Machine-learning estimates, not calculations

compound & case & functional & remark & result \\
\hline
3C-SiC & interstitial Cu (Cu$_{i}$) diffusion, q=+2 & ML-HSE & - & migration barrier 2.01 eV \\
monoclinic HfO$_{2}$ & Fe replacing Hf complexed with a Fe interstitial & estimated HSE & shallow levels aren't counted & (2+/+) defect level above the top of the valence band 2 eV \\